According to ML-r2SCAN meta-GGA, Y₃AgSiTe₇ (space group P6₃, No. 173) (for T = 300 K) has a median lifetime (heat carriers) of 10.0 ps.